Output of a DFT surrogate for possibly hypothetical materials.

Formula  Symmetry  Functional  Phonon free energy at 50 K [meV atom⁻¹]
LaAgOSe  P4/nmm  ML-r²SCAN  30.9
Sc6SeO12  R-3  ML-r²SCAN  73.2
KNaMgSnSe4  I-4  ML-r2SCAN+rVV10  25.4
Nb6Zn7  R-3m  ML-r²SCAN  32.4
Sc4Te5O  C2/m  ML-r2SCAN+rVV10  28.9
Na3Er2IrS6  C2/m  ML-r²SCAN  35.1
BaMgNiCl4  P2_13  ML-r²SCAN  29.0
PtGa2  I4/mcm  ML-r²SCAN  22.6
CuSiSe  P2_1/c  ML-r²SCAN  36.6
LiGaCl4  P212121  ML-r2SCAN+rVV10  33.9
ordered Cs0.25K0.75ReO4  P-1  ML-r²SCAN  65.6
BeNiAlO4  C2/c  ML-r2SCAN+U  92.3
Cd3Te2S  Cmc21  ML-r2SCAN+rVV10  21.0
Rb2Po2  P-62m  ML-r2SCAN+rVV10  9.0
Nb9WO25  C2  ML-r2SCAN+U  68.6
Ca4N2S  Cmcm  ML-r²SCAN  45.9
Nd3ZrAg4Sb8  P4/nmm  ML-r2SCAN+rVV10  18.7
Sr3CoScO6  R-3c  ML-r2SCAN+U  60.0
Al5Fe5Co2Cu3Si5  F-43m  ML-r²SCAN  47.2
CsHoSe2  R-3m  ML-r2SCAN+rVV10  18.6
Ca2ZnMoO6  P21/c  ML-r²SCAN  61.7
RbCO2Nb4  C2/c  ML-r²SCAN  53.1
YCu4Ni8  C2/m  ML-r²SCAN  34.7
LiNiGe  P63/mmc  ML-r²SCAN  40.1